A fitted model's guesses for possibly hypothetical materials (not simulated directly):

Formula	Space group	System	Method	Remark	Result
Na2Sr2Ca4Al3Au11	P4mm, tetragonal	-	ML-r2SCAN	-	Drude plasma energy ħΩ_p 4.79 eV
Hf3Mn8Ni3	P-1, triclinic	neutral point defect V_Ni, under nickel-rich conditions	ML-r2SCAN	-	formation enthalpy 2.04 eV
AlSb/Zn0.1875Cd0.8125S0.4375Te0.5625 on GaSb(110)	-	-	ML-HSE06 + SOC	this method failed a lab check	VBM of the first layer relative to the second layer 0.81 eV
tungsten disilicide (110)/ML MoSSe (Se side down) contact	-	-	ML-r²SCAN+rVV10	-	W_ad (unrelaxed) 0.83 J/m²